ML-r²SCAN+U predicts that the BaV(IrO4)2 (100) surface (space group C2/m, #12) has a γ_surf of 0.81 J/m2.
ML-r²SCAN gives the (201) surface of La3Sn2 (space group P4/mbm) a γ_surf of 0.83 J/m2.
ML-r²SCAN with hybrid band edges predicts that the amorphous Al0.8Sc0.2O1.29N0.14/ML MoS2 insulator-semiconductor interface (remark: a learned potential made the glass; this method failed a lab check) has a CBO (barrier for electrons) of 2.36 eV.
ML-r²SCAN+rVV10 with HSE06 band edges predicts that P-4m2 CdZnTe2(112) [zincblende (110)] covered by I4/mmm BaO2(001) has a VBO (film relative to the substrate) of -0.79 eV.